Calculated results with some random noise added

formula  symmetry  case  method  remark  result
MgO  Fm-3m  sodium replacing a magnesium atom paired with the oxygen vacancy  approximate HSE06  -  equilibrium binding energy at the valence band's top 0.94 eV
α-quartz GeO2  P3121  N occupying one O site next to substitutional N on the O site  approximate HSE06  -  binding energy (positive if they attract) (N_O(-1) + N_O(-1) → N_O–N_O(-2)) -0.39 eV
α-Al2O3  -  La_Al substitutional defect as a nearest neighbour of the Si_Al substitutional defect  approximate HSE06  some electrons of La_Al–Si_Al(-3) may be the host's own; some electrons of Si_Al(-3) may be the host's own  binding energy (positive if they attract) (La_Al(0) + Si_Al(-3) → La_Al–Si_Al(-3)) 1.28 eV
bixbyite In2O3  -  1NN complex of substitutional Ge on the In site with one Ge atom in place of a host In atom  approximate HSE06  -  binding energy at E_F = the host's own trapped hole's level -0.22 eV
zinc-blende AlAs  -  complex of a Si atom occupying an Al site and Te at an As site  approximate HSE06  -  binding energy (positive if they attract) (Si_Al(+1) + Te_As(+1) → Si_Al–Te_As(+2)) -0.99 eV
rutile SnO2  -  single H interstitial with Zn occupying one Sn site as its nearest neighbour  approximate HSE06  -  neutral complex dissociation energy 2.96 eV
HfZrO4  Pc  C_O-Y_Zr pair, an ordered alloy  approximate HSE06  -  binding energy for E_F pinned at the conduction band's bottom -0.89 eV
orthorhombic Si2N2O  -  H atom at an interstitial site beside B substituting for Si  approximate HSE06  -  association energy for B_Si(0) + H_i(+1) → B_Si–H_i(+1) 0.51 eV
wurtzite ZnO  P63mc  In_Zn substitutional defect with Ag substituting for Zn as its nearest neighbour  approximate HSE06  -  binding energy (positive if they attract) (between neutral defects) 2.15 eV
4H-SiC  -  nearest-neighbor pair of Ge replacing a Si atom and an As_Si substitution  approximate HSE06  -  equilibrium binding energy at the conduction band's bottom -0.13 eV
silicon  -  Al at a site normally held by Si next to a single O interstitial  approximate HSE06  -  pair binding energy for a Fermi level at the conduction band's bottom 0.05 eV
polar orthorhombic HfO2  -  Ti substituting for Hf and a single Si atom replacing Hf on neighbouring sites  approximate HSE06  -  energy released by the reaction Si_Hf(+1) + Ti_Hf(0) → Si_Hf–Ti_Hf(+1) 0.43 eV
zinc-blende SiGe  F-43m  B substituting for Si next to the Si monovacancy, an ordered alloy  approximate HSE06  B_Si–v_Si(-3) can rearrange into a lower defect; B_Si–v_Si can rearrange into a lower defect; B_Si(-1) can rearrange into a lower defect  complex binding energy for total charge -3 -0.33 eV
monoclinic ZrO2  P21/c  Sr on the Zr sublattice paired with Ge at a site normally held by Zr at nearest-neighbour distance  approximate HSE06  -  binding energy (positive if they attract) (Fermi level at the conduction band's bottom) -0.48 eV
zinc-blende InP  -  single O atom replacing P as a nearest neighbour of Si substituting for In  approximate HSE06  -  binding energy in the neutral charge state 1.04 eV
wurtzite GaN  -  N interstitial immediately neighbouring the Sn-on-Ga substitution  approximate HSE06  -  stabilization energy of the pair in Sn_Ga(+1) + N_i(-1) → Sn_Ga–N_i(0) 0.8 eV